Crystal; Space group; Case; Functional; Defect's deepest level, from the nearer band edge [eV]
rhombohedral La3AlO6; No. 148; H interstitial defect; ML-r²SCAN, against HSE06's band edges; 2.2
Th2(CN2)N2; P-3m1; C on N's site; ML-r²SCAN, against HSE06's band edges; 1.2
ZnBe2S3; Cmc21; Yb on S's site; ML-r²SCAN+rVV10, against HSE06's band edges; 1.8
La3SbO7; Cmcm; O vacancy; ML-r²SCAN, against HSE06's band edges; 1.9